Output of a DFT surrogate for known or invented materials (not calculations)

[ML-r2SCAN] tetragonal Al12 Ga3 Si1 [P4/mmm, no. 123]: plasmonic figure of merit −ε′/ε″ at 633 nm = 1.76
[ML-r2SCAN] Ca2Al2InGeAu4 [P-4m2]: predicted electronic band gap Eg with SOC included = 0.00 eV
[ML-r2SCAN shifted to the HSE06 gap] SrAl5B9O22 [Pnma]: Abbe number = 87
[ML-r2SCAN+rVV10] TaNbW2 [Amm2]: cell volume per atom = 16.8 Å3/atom
[ML-r2SCAN] tetragonal Al2 Rh9 Zn1 [P4/mmm, no. 123]: ε2 at 3 eV excluding the intraband (Drude) term = 13.2
[ML-r2SCAN] Rh8Ru7 [I4/mmm]: energy of cohesion = 5.77 eV/atom
[ML-r2SCAN] Zr2Ir4Cu3 [C2/m]: total DOS at the Fermi energy = 0.580 per eV per atom
[ML-r2SCAN] cubic Ce1 Cu4 Ga1 [Fm-3m, no. 225]: energy of the lowest-lying plasmon = 13.4 eV
[ML-r2SCAN+U] GaLiF4 [I4/mcm]: m* of holes parallel to the (001) plane = 8.0 m_0
[ML-r2SCAN+rVV10] SnGeO2F4 [C2/m]: ρ = 5.17 g cm⁻³
[ML-r2SCAN] tetragonal Al5 Mn1 [P4/mmm, no. 123]: vl = 6.81 km/s
[ML-r2SCAN] MoRhTa2 [Pmm2]: ε2 at 1 eV excluding the intraband (Drude) term = 36.4
[ML-r2SCAN] monoclinic Cu1 La1 O1 Se1 [P2₁/c, no. 14]: DOS-weighted average phonon frequency ωav = 182 1/cm
[ML-r2SCAN+U and HSE06] YCrMoO6 [R-3]: electronic polarizability volume = 14.6 Å³ per formula unit
[ML-r2SCAN] NV3 [P4/mmm]: reflectivity at 450 nm = 56.2 %
[ML-r2SCAN+rVV10] Ba₃P₄(110) with a ZnAl₂Te₄(001) overlayer: smallest cross-interface atomic separation = 2.29 Å